Estimates, from a fitted model

Columns: ML-estimated band gap [eV]; ML-estimated bulk modulus [GPa]
Ag5SbO4, 1.8 53
K9Mo5O12F15, 4.2 27
Si0.92C0.08O2, 8.4 49
Bi1.7Sb0.3Te3, 0.16 37
Ga2HgTe4, 1.3 32
CsAl5Zn4Te12, 2.4 26
K3Er(AsS4)2, 2.3 19
NaBa2Nb3O10, 3.4 110